Estimated by a model fitted to DFT

We ran estimated r²SCAN+rVV10 on Pca21 HfO2(110) on P2/c ScNbO4(110) and found that its work of separation is 3.03 J m-2.